# Estimates from a network trained on simulations (not first-principles results)

ML-r²SCAN run on Ga4Co9Ir5Rh6 (P1) finished: ε″ (interband, 5 eV) = 7.12
ML-r2SCAN and HSE06 run on CuPdO2 (Pmna) finished: ω_LO,max = 668 cm^-1
ML-r²SCAN run on BaMgGe2S6 (C2/c) finished: phonon free energy F_ph(1000 K) = -358 meV atom⁻¹
ML-r2SCAN+rVV10 run on BaAg2GeTe4 (I-42m) finished: cohesive energy per atom = 3.36 eV/atom